Machine-learning estimates, not calculations

Compound	Functional	Remark	Work of separation [J/m²]
AuCu3-type TmIn3 (100)/monoclinic LuNbO4 (010)	estimated r2SCAN+rVV10	this method failed a lab check: work of separation	1.03
Im-3m Ta(110) on Fdd2 PtF4(010)	estimated r2SCAN+rVV10	this method failed a lab check: work of separation	6.17
tetragonal ZrS (001)/orthorhombic PdSi (011)	estimated r2SCAN+rVV10	-	1.07
zircon-type HfSiO4 (110)/monoclinic In2Ge2O7 (110)	estimated r2SCAN+rVV10	-	1.77